At the ML-r2SCAN level, tetragonal CoCu$_{8}$ (space group I4/mmm, #139) shows a cohesive energy per atom of 3.94 eV/atom.
At the ML-r2SCAN level, tetragonal Sr$_{4}$TiNb$_{2}$IrO$_{12}$ (space group I4/mmm, #139) shows a cohesive energy per atom of 6.30 eV/atom.
At the ML-r2SCAN level, orthorhombic Nb$_{17}$Sb$_{3}$Se$_{4}$ (space group Cmm2, #35) shows a cohesive energy per atom of 5.70 eV/atom.
At the ML-r2SCAN level, Ac4Ta12Ga3Ge6B3 (space group P4/mcc) shows a cohesive energy per atom of 6.23 eV/atom.
At the ML-r2SCAN level, orthorhombic Ra$_{2}$CaMn$_{5}$InCoGe$_{5}$ (space group Cmm2, #35) shows a cohesive energy per atom of 3.55 eV/atom.
At the ML-r2SCAN level, Ba2MgScSi2Pt9 (space group I4/mmm) shows a cohesive energy per atom of 5.63 eV/atom.
According to ML-r2SCAN, tetragonal Zn$_{2}$Cd$_{2}$MoO (space group I4/mmm, #139) has a cohesive energy per atom of 2.64 eV/atom.
According to ML-r2SCAN, monoclinic MgZnBeS$_{3}$ (space group Cm, #8) has a cohesive energy per atom of 3.92 eV/atom.